Predictions of a model fitted to DFT for known or invented materials:

* triclinic OsSi2P4 [P1], absolute temperature 300 K: ML-r2SCAN lattice contribution to thermal conductivity in the isotopically pure limit 36 W/m-K
* AuScGeS3 [Cmcm]: ML-r²SCAN+rVV10 Tr(κL)/3 of the isotopically pure material at 300 K (BTE, r2SCAN functional) 2.1 W/m-K
* monoclinic LiInAgBiS4 [P21]: ML-r²SCAN+rVV10 Tr(κL)/3 of the isotopically pure material at 300 K (BTE, r2SCAN functional) 0.8 W/m-K
* K2CsAlSb2 [Cmce]: ML-r²SCAN+rVV10 Tr(κL)/3 of the isotopically pure material at 300 K (BTE, r2SCAN functional) 0.8 W/m-K